ML-r²SCAN on a learned potential's paths predicts that nickel diffusion via vacancies in Ni₂O₂ in #194 (ion charge: 1, path: the easiest) has a migration energy ΔEm of 1.6 eV. ML-HSE06 on a learned potential's paths gives interstitial copper diffusion in rock-salt CuO (ion charge: 2, path: the easiest) a migration energy ΔEm of 0.4 eV. ML-r²SCAN on a learned potential's paths predicts that interstitial zinc diffusion in BeSe₈Zn₇ in #216 (ion charge: 2, path: the easiest) has a migration energy ΔEm of 0.6 eV. ML-HSE06 on a learned potential's paths predicts that silicon diffusion via vacancies in B₅CSi in #12 (ion charge: 2, path: the easiest) has a migration energy ΔEm of 1.8 eV. ML-r²SCAN on a learned potential's paths predicts that fluorine diffusion via vacancies in As₃FO₁₂Sr₅ in #176 (ion charge: -1, path: the easiest) has a migration energy ΔEm of 0.5 eV. ML-HSE06 on a learned potential's paths gives N migration by the vacancy mechanism in C16H14ClNO4 in P-1 (charge: 2, path: the easiest) a migration energy ΔEm of 1.2 eV. ML-r²SCAN on a learned potential's paths predicts that antimony diffusion via vacancies in FrO₈SbV₂ in #147 (ion charge: 3, path: the easiest) has a migration energy ΔEm of 2.3 eV. ML-r²SCAN on a learned potential's paths gives nickel diffusion via vacancies in AlNi in #194 (path: the easiest) a migration energy ΔEm of 1.5 eV.